Surrogate-model predictions for possibly hypothetical materials (not first-principles results)

| crystal | symmetry | case | functional | workfunction [eV] |
|---|---|---|---|---|
| Sc4TiCu5 | P4/mmm | (112) surface | ML-r2SCAN meta-GGA | 3.6 |
| (001)-oriented NbSiAu surface | P4/nmm, #129 | - | ML-r2SCAN meta-GGA | 4.7 |